Estimated by a model fitted to DFT

At the ML-HSE06 level, a nearest-neighbor pair of Ti at an Al site and Sn in place of one Al atom in θ-Al2O3 (remark: shallow levels aren't counted) shows a transition level above valence band (+1/0) of 4.94 eV. At the estimated HSE06 level, Sc on the Zn site paired with a Zn vacancy carrying total charge -1 in ZnSe [F-43m] (zinc-blende) shows a migration energy of 1.47 eV. According to ML-estimated HSE06, a Si atom occupying a Hf site beside Li substituting for Zr in HfZrO4 [Pc] (an ordered alloy) (remark: shallow levels aren't counted) has a ε(-1/-3) measured down from the conduction band edge of 3.79 eV. At the ML-HSE06 level, a nearest-neighbor pair of a missing In atom and Hf at a Ga site in crystalline InGaZnO4, with Ga and Zn ordered in rows (remark: shallow levels aren't counted) shows a (-1/-2) level measured from the valence band maximum of 1.24 eV. At the surrogate HSE06 level, a nearest-neighbor pair of Sn on the Hf site and a Ni_Si substitution in zircon-type HfSiO4 (remark: shallow levels aren't counted) shows a 0/-1 level relative to the VBM of 2.03 eV. According to ML-HSE06, the Zn-on-Si substitution paired with substitutional Pd on the Si site at nearest-neighbour distance in diamond cubic Si has a binding energy (positive if they attract) (Pd_Si(+1) + Zn_Si(-1) → Pd_Si–Zn_Si(0)) of 1.93 eV. At the ML-estimated HSE06 level, a complex of Zr at an Al site and a K atom at an interstitial site in wurtzite AlN [P63mc] shows a binding energy (positive if they attract) (Zr_Al(-1) + K_i(+1) → Zr_Al–K_i(0)) of 1.17 eV. At the ML-estimated HSE06 level, Li on Be's site next to Sr on Be's site in wurtzite BeO [P63mc] shows a binding energy for E_F pinned at the valence band's top of 0.72 eV. At the ML-r2SCAN level, interstitial Lu atoms in the +3 charge state in MgO [Fm-3m] (rock-salt) shows a diffusion barrier of 3.57 eV. According to estimated HSE06, an extra O atom between lattice sites paired with substitutional Mg on the Hf site at nearest-neighbour distance in monoclinic HfO2 [P21/c] (remark: shallow levels aren't counted) has an energy of the +1/0 transition above the valence band top of 0.83 eV. At the ML-HSE06 level, a single N atom replacing O paired with an extra O atom between lattice sites at nearest-neighbour distance in wurtzite ZnO [P63mc] (remark: shallow levels aren't counted) shows a (+4/+3) level measured from the valence band maximum of 0.16 eV. According to estimated HSE06, a F_Si substitution next to Ge replacing a Si atom in 4H-SiC (remark: shallow levels aren't counted) has a ε(0/-1) referenced to the valence band edge of 2.19 eV. At the surrogate HSE06 level, one Co atom in an interstitial position adjacent to substitutional Li on the Ti site in rutile TiO2 (remark: shallow levels aren't counted) shows a E(0/-1) − E_VBM of 1.21 eV. According to surrogate HSE06, the 1NN complex of the N interstitial with a single H interstitial in C [Fd-3m] has a binding energy of the +1 complex of 2.8 eV. According to ML-estimated HSE06, the Ga_N-Ga_N complex in β-Si3N4 (remark: shallow levels aren't counted) has a transition level below conduction band (-3/-4) of 0.14 eV. At the surrogate r2SCAN level, Pd(i) in charge state +3 in monoclinic ZrO2 shows an energy barrier for diffusion (excluding formation) of 3.28 eV. At the ML-predicted HSE06 level, a complex of substitutional Ta on the La site and an interstitial Co atom at nearest-neighbour separation in hexagonal La2O3 [P-3m1] shows a charge-conserving binding energy for Ta_La(0) + Co_i(-1) → Ta_La–Co_i(-1) of 0.92 eV. According to ML-estimated HSE06, Cd on Ga's site next to Hf on Ga's site in wurtzite GaN (remark: shallow levels aren't counted) has a +1/0 level, VBM-referenced of 0.07 eV. According to ML-predicted HSE06, a nearest-neighbor pair of substitutional yttrium on the germanium sublattice and lanthanum replacing a germanium atom in quartz-type GeO2 (remark: shallow levels aren't counted) has a -1/-2 ionization level above the VBM of 3.05 eV. At the ML-predicted HSE06 level, a complex of Sc replacing a Mo atom and an extra, interstitial Fe atom in bulk 2H-MoS2 (remark: shallow levels aren't counted) shows a transition level above valence band (0/-1) of 0.98 eV. According to ML-predicted HSE06, the Zn_In-Mn_i pair in zinc-blende InP has a Fermi-level-dependent binding energy at mid-gap of 0.85 eV. According to ML-predicted HSE06, a nearest-neighbor pair of a Ca atom occupying a Si site and As on the O site in α-quartz SiO2 has a binding energy for all-neutral constituents of 5.24 eV. At the estimated HSE06 level, interstitially diffusing W [+6] in CdTe [F-43m] (zinc-blende) shows a migration barrier of 1.78 eV. At the ML-estimated HSE06 level, the 1NN complex of the Be_W substitutional defect with Sc at a site normally held by W in bulk 2H-WS2 (remark: shallow levels aren't counted) shows a transition level below conduction band (-1/-2) of 0.86 eV.